Estimates, from a fitted model

Caption: dolomite-type SrMg(CO$_{3}$)$_{2}$ unit cell. ML-estimated elastic constant C33: 86 gigapascals.